These calculated values have been blurred a little, so none is exact.

The approximate r²SCAN functional places the Gibbs free energy of grain boundary segregation for a solid solution of manganese in rhodium at a temperature of 550 K at 0.0 eV.
With the approximate HSE functional, the pairing energy (neutral pair from neutral constituents, > 0 is attractive) for a pair made of a hafnium substitutional on silicon and a boron substitutional on silicon (Hf_{Si}–B_{Si}) in alpha-quartz SiO2 (P3221) works out to 0.41 eV.
The table lists the approximate r²SCAN E(solute at interface) − E(solute in bulk In0.5Al0.5As) for substitutional Se on the As or P site at the In0.5Al0.5As/InP(001) heterointerface (0.72 × 10¹⁴ atoms per square centimeter) as about -0.14 eV.
At the approximate r2SCAN+rVV10 level, the rigid work of separation for the TiS2–1L SnSe interface is 0.60 J/m².
Approximate HSE puts the E_m (3D) for N migration by the interstitial mechanism in CdTe (F-43m, zinc-blende, charge 0, unpaired electrons: 1) (remark: The search reached its limit of time before it had tried every likely hop, so a lower path is likelier than usual) at 1.3 eV.
Applied to a pair made of an oxygen vacancy defect and a hafnium substitutional on lanthanum (Vac_{O}–Hf_{La}) in hexagonal La2O3 (P-3m1), approximate r²SCAN gives the metastable (-2/-1) CTL above the VBM as 4.0 eV.
The approximate r²SCAN energy of the highest-lying transition state in which the impurity atom moves for Vac_{Ga}-mediated Hf_{Ga} diffusion in β-Ga2O3 (2- charge state) (remark: r2SCAN's barrier changed by -0.35 eV from the smaller supercell to the larger, so it may not be converged in the cell's size) is 2.75 eV.
The E_mig along [0 0 1] for Vac_{O}-mediated S_{O} diffusion in rutile SnO2 (2+ charge state), according to approximate HSE, is about 1.8 eV.
Applied to a pair made of a sulfur substitutional on phosphorus and a beryllium substitutional on indium (S_{P}–Be_{In}) in zinc-blende InP, approximate HSE gives the pairing energy (neutral pair from neutral constituents, > 0 is attractive) as 1.16 eV.
The E_mig along [0 0 1] obtained with approximate r²SCAN for Hf migration by the interstitial mechanism in SnO2 (P42/mnm, rutile, charge +4) is 0.9 eV.
At the approximate r2SCAN+rVV10 level, the rigid work of separation for the MoSi2(110)–1L α-In2Se3 (tetrahedral In down) interface (remark: the sheet didn't stay whole) is about 1.9 J/m².
The conduction band lineup (second layer measured from the first layer) for In0.1875Al0.8125As0.4375P0.5625/AlAs0.6875P0.3125 on GaAs(001), according to approximate HSE06 with spin–orbit coupling, is about -0.14 eV.
The entry for PtSSe on MoS2 (remark: this method failed a lab check: barrier for holes) records the approximate r2SCAN+rVV10 with HSE06 band edges valence band lineup (bottom layer measured from the top layer) as about -0.5 eV.
Approximate HSE predicts the pairing energy ((Hf_{Al}-N_{O})•••• formed from Hf_{Al}• + N_{O}•••, > 0 is attractive) for Hf on Al's site next to N on O's site in alpha-Al2O3 (R-3c) (remark: Hf_Al–N_O(+4) may not be converged) to be about -1.03 eV.
